# Estimates from a network trained on simulations for materials that may not exist (not first-principles results)

K4In2S5 (space group P-1)
functional: ML-DFT-HSE06
sub-gap reflectivity R: 0.10